Machine-learning estimates, not calculations

- film of Ar(111) on MgTiO3(0001): ML-estimated r²SCAN+rVV10 work of separation 0.15 J/m²
- film of YSe(100) on AlInAs2(100) [zincblende (110)]: ML-estimated r²SCAN+rVV10 (remark: this method failed a lab check: work of separation) work of separation 1.09 J/m²
- Pnma PdGe(101) on Cmcm TiSi2(010): ML-estimated r²SCAN+rVV10 work of separation 2.74 J/m²
- film of TiN(100) on TaB(111): ML-estimated r²SCAN+rVV10 work of separation 2.25 J/m²
- C2 Ni5Ge3(100) on Fm-3m Cu(110): ML-estimated r²SCAN+rVV10 work of separation 3.27 J/m²
- Pm-3m Ca3SnO(100) on R-3c Fe2O3(10-11): ML-estimated r²SCAN+rVV10 work of separation 2.43 J/m²
- film of Cu3Ge(100) on K3OI(110): ML-estimated r²SCAN+rVV10 (remark: this method failed a lab check: work of separation) work of separation 0.43 J/m²
- film of ThSe2(100) on SrZn2P2(10-11): ML-estimated r²SCAN+rVV10 work of separation 0.45 J/m²
- NiAl(110)–WO3(−101) interface: ML-estimated r²SCAN+rVV10 (remark: this method failed a lab check: a work of adhesion's change between two substrates) work of separation 0.96 J/m²
- film of CuAl2(110) on Sb2Te3(0001): ML-estimated r²SCAN+rVV10 (remark: this method failed a lab check: work of separation) work of separation 0.65 J/m²
- film of Ta3Al2C(100) on CaTe(100): ML-estimated r²SCAN+rVV10 (remark: this method failed a lab check: work of separation) work of separation 1.19 J/m²
- film of MgTi2O5(001) on Sr3SiO(100): ML-estimated r²SCAN+rVV10 work of separation 1.19 J/m²
- film of YB2(10-10) on PdSi(101): ML-estimated r²SCAN+rVV10 work of separation 3.23 J/m²
- film of CuAl2(211) on Li(100): ML-estimated r²SCAN+rVV10 work of separation 1.76 J/m²
- film of Ti4O5(101) on CaCd2As2(0001): ML-estimated r²SCAN+rVV10 (remark: this method failed a lab check: work of separation) work of separation 1.94 J/m²
- film of LaRh(010) on RhTe(10-11): ML-estimated r²SCAN+rVV10 work of separation 2.18 J/m²
- film of Pr2O2Te(103) on ZnSe2(110): ML-estimated r²SCAN+rVV10 work of separation 0.97 J/m²
- film of CuAl(001) on HgIn(10-14): ML-estimated r²SCAN+rVV10 work of separation 2.01 J/m²
- film of Ni3Ge(111) on Ta2C(0001): ML-estimated r²SCAN+rVV10 work of separation 5.04 J/m²
- film of Nb3Si(100) on NbB(010): ML-estimated r²SCAN+rVV10 work of separation 4.42 J/m²
- film of ZnSnF6(01-12) on GdTaO4(001): ML-estimated r²SCAN+rVV10 work of separation 1.53 J/m²
- Pt(111)–Y2Si2O7(110) interface: ML-estimated r²SCAN+rVV10 (remark: this method failed a lab check: a work of adhesion's change between two substrates) work of separation 1.15 J/m²
- P63mc CdSe(10-10) on P63mc CdS(0001)A: ML-estimated r²SCAN+rVV10 work of separation 0.67 J/m²
- film of Cr2O3(0001) on tetragonal ZrO2(001): ML-estimated r²SCAN+rVV10 work of separation 1.16 J/m²
- film of BaNb7O9(001) on MgF2(100): ML-estimated r²SCAN+rVV10 (remark: this method failed a lab check: work of separation) work of separation 0.71 J/m²
- AgMg(110)–Ta3N5(011) interface: ML-estimated r²SCAN+rVV10 (remark: this method failed its lab check) work of separation 1.13 J/m²
- film of Hf(10-11) on Ba4As2O(110): ML-estimated r²SCAN+rVV10 (remark: this method failed a lab check: work of separation) work of separation 1.15 J/m²
- Pd(001)–NiSi2(111) interface: ML-estimated r²SCAN+rVV10 (remark: this method has passed no lab check, and failed one on pairs that react) work of separation 4.2 J/m²
- film of Cd(10-11) on Cu2O(110): ML-estimated r²SCAN+rVV10 (remark: this method failed a lab check: work of separation) work of separation 1.58 J/m²
- film of MgB2(0001) on Fe(110): ML-estimated r²SCAN+rVV10 work of separation 5.55 J/m²
- R-3m CaCN2(01-12) on P-3m1 CaZn2As2(0001): ML-estimated r²SCAN+rVV10 work of separation 0.74 J/m²
- film of GdAlO3(001) on GaP(110): ML-estimated r²SCAN+rVV10 work of separation 1.62 J/m²